Surrogate-model predictions

Formula, Functional, Remark, W_sep [J/m^2]
Cmcm ZrSi2(021) on I41/amd ThCl4(100), ML-r²SCAN+rVV10, this method failed a lab check: work of separation, 0.3
tetragonal Ta5Si3(211) on orthorhombic Ti2Se(100), ML-r²SCAN+rVV10, -, 3.4
tetragonal TaNi2(110) on hexagonal Hf5Si3(0001), ML-r²SCAN+rVV10, -, 4.4
Pt(111) on SiO2(111) (α-cristobalite structure), ML-r²SCAN+rVV10, this method failed a lab check: a work of adhesion's change between two substrates, 0.7
tetragonal MgGeP2(001) on tetragonal SrS2(112), ML-r²SCAN+rVV10, -, 0.9
Fd-3m LiZn(100) on Im-3m W(110), ML-r²SCAN+rVV10, -, 3
tetragonal BaTiO3(100) on rhombohedral Sr2NI(11-20), ML-r²SCAN+rVV10, -, 1.5
rhombohedral RbSmS2(0001) on rhombohedral NiBr2(0001), ML-r²SCAN+rVV10, -, 0.2
cubic TiRe(110) on cubic CaF2(110), ML-r²SCAN+rVV10, this method failed a lab check: work of separation, 0.7
cubic Na2Se(111) on cubic CoAl2O4(100), ML-r²SCAN+rVV10, -, 0.9
rhombohedral As(0001) on rhombohedral Bi2Te2S(0001), ML-r²SCAN+rVV10, this method failed a lab check: work of separation, 0.3
hexagonal SrCuAs(10-10) on cubic IrAs3(100), ML-r²SCAN+rVV10, -, 1.3
tetragonal Ni3P(100) on rhombohedral NaRhO2(10-14), ML-r²SCAN+rVV10, this method failed a lab check: work of separation, 2
tetragonal TiH2(112) on cubic PrMg2(100), ML-r²SCAN+rVV10, -, 1.8
orthorhombic TaNi3(010) on rhombohedral Ni3C(01-12), ML-r²SCAN+rVV10, -, 5.3
P21/m Nb2Se3(10-1) on Fm-3m BaS(100), ML-r²SCAN+rVV10, this method failed a lab check: work of separation, 0.4
monoclinic GdNbO4(010) on cubic SnTe(100), ML-r²SCAN+rVV10, -, 0.3
Pm-3m AuZn(100) on P4/nmm BaHCl(001), ML-r²SCAN+rVV10, this method failed a lab check: work of separation, 0.5
cubic LuIr2(100) on cubic NdPt2(110), ML-r²SCAN+rVV10, -, 3.8
tetragonal MoSi2(001) on trigonal ZrS2(0001), ML-r²SCAN+rVV10, this method failed a lab check: work of separation, 0.8
cubic LaMg2(111) on orthorhombic CaTi2O4(021), ML-r²SCAN+rVV10, -, 2.6
monoclinic CuAl(10-1) on tetragonal Zr2Ni(101), ML-r²SCAN+rVV10, -, 3.6
hexagonal Nb4AlC3(0001) on orthorhombic KO(111), ML-r²SCAN+rVV10, this method failed a lab check: work of separation, 0.4
P-3m1 Ag2F(10-10) on P4/nmm TaMoN(001), ML-r²SCAN+rVV10, -, 1.9
Fm-3m SrSe(100) on P42/mnm RuIn3(001), ML-r²SCAN+rVV10, -, 0.6
LaGaO3(100) (orthorhombic perovskite type)–Sr(111) interface, ML-r²SCAN+rVV10, this method failed a lab check: a work of adhesion's change between two substrates, 1.9
tetragonal SrS2(100) on rhombohedral Ba3Nb2O8(01-12), ML-r²SCAN+rVV10, -, 1.2
tetragonal Nb3Si2(110) on tetragonal CaCrO4(101), ML-r²SCAN+rVV10, this method failed a lab check: work of separation, 2.8
rhombohedral PdCoO2(0001) on orthorhombic BiF3(101), ML-r²SCAN+rVV10, this method failed a lab check: work of separation, 1.3
orthorhombic NiSb2(101) on trigonal Ta2N(0001), ML-r²SCAN+rVV10, -, 3.2
cubic YNiBi(100) on tetragonal BaTiO3(100), ML-r²SCAN+rVV10, -, 1.7
cubic Au(110) on cubic Ni(100), ML-r²SCAN+rVV10, -, 3.2